Estimates, from a fitted model

Columns: ML-estimated band gap energy [eV]; ML-estimated point of fusion [K]; ML-estimated shear modulus [GPa]; ML-estimated thermal conductivity [W m⁻¹ K⁻¹]
Na<sub>0.4</sub>K<sub>0.6</sub>AsS<sub>2</sub> (Cc): 2.29, 673, 9.3, 1.13
Ba<sub>2</sub>SmTaS<sub>6</sub>: 1.59, 1898, 29.2, 0.83
Mg2NI: 3.29, 1436, 38.9, 3.50
Tl<sub>2</sub>OSe<sub>2</sub> (Cmc2<sub>1</sub>): 1.33, 619, 8.6, 0.58
NdGdW<sub>2</sub>O<sub>9</sub>: 4.15, 1751, 50.0, 2.43
Te<sub>0.2</sub>Se<sub>0.8</sub>Cl<sub>2</sub>: 2.48, 391, 5.5, 0.72
Ni3SO6 (R3): 3.85, 1567, 57, 5.5
Rb<sub>3</sub>Ti<sub>2</sub>P<sub>5</sub>O<sub>18</sub>: 3.48, 1279, 38.0, 1.94
MnVCrO<sub>4</sub>: 1.79, 1986, 58, 5.6
SrP2(HO2)4: 7.61, 852, 23.9, 1.24
Cu<sub>0.2</sub>Ba<sub>0.8</sub>CONCl<sub>0.01</sub>: 2.77, 1044, 17.6, 1.93
Sb<sub>2</sub>PS<sub>2</sub>: 1.48, 803, 14.0, 1.53
Mg0.97Zn0.03F2 (P42/mnm): 11.95, 1495, 54, 17.7
BAsPt: 0.83, 1294, 76, 22.9
Li<sub>0.11</sub>Ni<sub>0.89</sub>O: 3.78, 1930, 86, 11.8
Y<sub>11</sub>N<sub>19</sub>: 1.50, 1830, 78, 6.1